Machine-learned estimates follow: all values approximate what the named method would give, and none is a calculation or measurement. Some random noise has been added.

Using surrogate HSE06, we find that the binding energy (cost of moving the two defects far apart, all species neutral) for the H-on-O substitution and an extra vanadium atom between lattice sites in adjacent positions in the α-quartz SiO2 lattice is 2.11 eV.
Surrogate r2SCAN | the Cl_i defect at the junction of amorphous SiO1.22N0.52 and Si(001) (remark: an idealized interface; a learned potential made the glass) | energy of segregation (dopant at the optimal interface site minus dopant in the semiconductor) | -4.8 eV
Note on the nearest-neighbour configuration of As at a site normally held by B and the Li interstitial in cubic BN: pair binding energy (neutral charge states, negative if unbound) with surrogate HSE06 is about 1.2 eV.
Surrogate HSE06 | one Te atom in place of a host O atom in the first coordination shell of the Au_In substitutional defect in In2O3 (Ia-3) | complex binding energy (sum of the two neutral formation energies minus that of the neutral pair) | about 0.9 eV
Method: surrogate HSE06; property: binding energy; structure: a pair of adjacent defects in SiGe (F-43m) comprising the F_Ge substitutional defect and a single Zr atom replacing Si (remark: all defects neutral); value: 3.00 eV.
Turning to the Ni(111)/BaF2(111) (fluorite structure) boundary decorated with 9.1 atoms/nm² of S (remark: this method failed a lab check: a work of adhesion's change between two substrates), the surrogate r2SCAN+rVV10 relaxed adhesion energy (work per area to split the interface, minimized over which surface keeps the impurity) amounts to about 0.3 J/m².
For N at a site normally held by Ge adjacent to W on the Ge sublattice in SiGe, ordered as zinc blende (the real alloy is random), the binding energy (neutral pair relative to its separate neutral parts, positive if bound) at the surrogate HSE06 level of theory is about 1.6 eV.
The interface segregation energy (referenced to the dopant inside the semiconductor, negative if the best interface site attracts it) that surrogate r2SCAN assigns to the Bi_Si substitutional defect at the plane of contact between HfGe (FeB type) and Si(110) (remark: an idealized interface) is about -1.8 eV.
For a system consisting of TaCr2 on Si(111) with an extra Ti atom between lattice sites at the interface (remark: an idealized interface), the surrogate r2SCAN interfacial segregation energy is -2.8 eV.
Next is a single Au interstitial at the Si(111) face beneath a layer of Ta2Co (remark: an idealized interface), where surrogate r2SCAN puts the interfacial dopant segregation energy at -3.23 eV.
In surrogate r2SCAN, the work of separation (relaxed, with the impurity staying on whichever surface gives the lower energy) associated with HfO2(-111) (baddeleyite structure) coated with Ru(0001), with S at an areal density of 11.5 nm^-2 at the boundary (remark: not checked against measurements) is about 0.2 J/m2.
For reference, the surrogate r2SCAN best-site segregation energy (interface minus semiconductor interior) for one Bi atom in place of a host Si atom at an interface site in the TiCu/Si(001) stack (remark: an idealized interface) is -0.56 eV.
For V3Si on SiGe(110) with C on a host lattice site at the interface (remark: an idealized interface), we find the surrogate r2SCAN dopant segregation energy to be about -0.51 eV.
For Hf on the Si sublattice and the Li interstitial on neighbouring sites in SiGe, ordered as zinc blende (the real alloy is random), the defect-pair binding energy (all species neutral, positive for attraction) at the surrogate HSE06 level of theory is -0.1 eV.
According to surrogate r2SCAN, the impurity-modified work of separation for a film of TiN(001) on Ti-ended 312 MAX-type Ti3AlC2(0001) with 2.1e14 atoms/cm² of B at the interface (remark: not checked against measurements) equals about 2.5 J/m2.
In the case of the nearest-neighbour pair of a single Ru atom replacing Sc and Mn at an interstitial site in Sc2O3, the pair binding energy (energy of the isolated neutral defects minus that of the neutral pair) from surrogate HSE06 is 1.4 eV.
The surrogate HSE06 functional places the binding energy (energy released when two neutral defects form a neutral pair) for H occupying one Ge site next to one Y atom in place of a host Ge atom in germanium at 2.45 eV.
